Estimates, from a fitted model

Cd2Ge possesses an ML-estimated formation enthalpy of -0.09 eV/at..